Output of a DFT surrogate for materials that may not exist (not calculations).

aluminum fluoride (11-20)/TiPtGe(110) | ML-r²SCAN+rVV10 (remark: this method failed a lab check) | work of separation 1.12 J/m²
LiCu2SnRh10Au2 in I4/mmm | ML-r2SCAN meta-GGA | bulk modulus 196 GPa